Surrogate-model predictions

ML-estimated HSE06 predicts that the 0 state of S_i in HfSiO4 [I41/amd] (zircon-type) has a long-range migration barrier of 0.62 eV.
ML-estimated r2SCAN gives S(i), q = +2 in Y2O3 (bixbyite) a migration barrier of 1.56 eV.